Estimates for ideal, clean interfaces

We ran ML-r2SCAN+rVV10 on Im-3m Nb(110) on Pbcn CaNb2O6(010) (remark: this method failed a lab check: work of separation) and found that its work of separation is 2.02 J/m^2.
When P6/mmm NdGa2(10-12) on Pm-3m TiRu(100) is calculated with ML-r2SCAN+rVV10, the work of separation is 3.98 J/m^2.
We ran ML-r2SCAN+rVV10 on I4/mmm ZrAl3(101) on Fm-3m VH2(111) and found that its work of separation is 2.26 J/m^2.
We ran ML-r2SCAN+rVV10 on P21/m Nb2Se3(10-1) on Fm-3m K2Te(110) (remark: this method failed a lab check: work of separation) and found that its work of separation is 0.39 J/m^2.
When P4/mmm NbRu(111) on Im-3m W(110) is calculated with ML-r2SCAN+rVV10, the work of separation is 5.27 J/m^2.
We ran ML-r2SCAN+rVV10 on Ta2Si(112) on top of Ba3P2O8(0001) (remark: this method failed a lab check: work of separation) and found that its work of separation is 0.93 J/m^2.
We ran ML-r2SCAN+rVV10 on Zr(10-10) on top of Nb5B6(010) and found that its work of separation is 4.72 J/m^2.
When hexagonal CdSe(11-20) on top of PrNbO4(22-1) is calculated with ML-r2SCAN+rVV10, the work of separation is 0.77 J/m^2.
We ran ML-r2SCAN+rVV10 on Ta2B(211) on top of LaS(100) and found that its work of separation is 2.25 J/m^2.
We ran ML-r2SCAN+rVV10 on Fm-3m Au(111) on I-42m Cu2CdSnS4(103) (remark: this method failed a lab check: work of separation) and found that its work of separation is 0.89 J/m^2.
We ran ML-r2SCAN+rVV10 on P63/mmc Ru(10-10) on P-3m1 HfS2(0001) (remark: this method failed a lab check: work of separation) and found that its work of separation is 1.6 J/m^2.
When the interface between Ni(111) and Ta-terminated Ta2B(001) is calculated with ML-r2SCAN+rVV10 (remark: this method has passed no lab check, and failed one on pairs that react), the work of separation is 5.11 J/m^2.